Surrogate-model predictions

1. 4H-SiC (P63mc), C on Si's site next to Ti on Si's site: ML-estimated HSE complex binding energy (positive if bound) for neutral defects 0.07 eV